Machine-learning estimates, not calculations

When SrZnO₂(001) with a tetragonal GeO₂(100) overlayer is calculated with ML-estimated r2SCAN+rVV10, the work of separation W_sep is 1.32 J/m^2.
When P42/nmc HfO2(100) on P-3m1 Ge2As2Te5(0001) is calculated with ML-estimated r2SCAN+rVV10, the work of separation W_sep is 0.52 J/m^2.